Co (10-10)–1L GaS interface by ML-r²SCAN+rVV10 → rigid work of separation 0.86 J/m²
Bi2ZnZrO6 (R3), Ca-on-Bi substitution, defect formation energy minimized over growth conditions by ML-r²SCAN with HSE06 band edges (remark: further charges may be stable) → formation energy (EF = Eg/2) -0.08 eV
HfVO4 (I41md) by ML-r²SCAN+U → CBM effective mass 3.1 m_0
GeMnTi2O6 (R3m) by ML-DFT (r2SCAN) → enthalpy of formation -2.56 eV/atom